Neural-network predictions for known or invented materials (not simulated directly).

With ML-DFT (r2SCAN), we obtain for a (210) slab of cubic Pd5Se8 in F-43m a r2SCAN-calculated oxygen adsorption energy ΔE_O of 1.63 eV.

Calculations on a (112) slab of tetragonal Sm5Pt2Sb in I4/mcm with ML-RPBE yield a CO adsorption energy (RPBE) of -1.86 eV.

With ML-RPBE, we obtain for a (221) slab of cubic V6MnSi in Pm-3 a DFT (RPBE) adsorption energy for N* of -2.43 eV.

Calculations on the (111) surface of RhB2 in Fm-3m with an ML model of the study of adsorption in HSE06 (starting from r2SCAN's structures) yield a HSE06 ΔE_ads(H) of -0.54 eV.

Calculations on a (010) slab of monoclinic Sc3RhC4 in C2/m with ML-RPBE yield a DFT (RPBE) adsorption energy for S* of -2.34 eV.

Calculations on the (110) surface of MgAg5 in I-43m with ML-RPBE yield a DFT (RPBE) adsorption energy for N* of 1.61 eV.

With ML-DFT (r2SCAN), we obtain for a (10-11) slab of hexagonal ThSi2 in P6/mmm a r2SCAN-calculated carbon adsorption energy ΔE_C of 2.58 eV.

Calculations on a (11-20) slab of rhombohedral YCo4In3 in R-3m with an ML model of the study of adsorption in HSE06 (starting from r2SCAN+rVV10's structures) yield a CO adsorption energy (HSE06) of -2.27 eV.

With ML-RPBE, we obtain for a (130) slab of orthorhombic WRhB in Cmcm a DFT (RPBE) adsorption energy for H* of -0.61 eV.

Calculations on a (110) slab of cubic TaGa in Fd-3m with ML-RPBE yield a DFT (RPBE) adsorption energy for H* of -0.54 eV.

With an ML model of the study of adsorption in HSE06 (starting from r2SCAN's structures), we obtain for a (1-10) slab of triclinic Cs4Ac3S7 in P1 a HSE06 ΔE_ads(H) of -0.66 eV.

With ML-RPBE, we obtain for a (100) slab of cubic Ca in Fm-3m a DFT (RPBE) adsorption energy for S* of -3.32 eV.